These calculated values have been blurred a little, so none is exact

Within approximate HSE06, a complex of a Li atom occupying a Zn site and substitutional W on the In sublattice in crystalline InGaZnO4, with Ga and Zn ordered in rows is found to have a +1/0 thermodynamic level below the CBM of -0.1 eV.
The first-neighbour pair formed by a single Ca atom replacing Y and Hf on the Y sublattice in bixbyite Y2O3 was studied in approximate HSE06, where its transition level below conduction band (+1/0) equals 5.37 eV.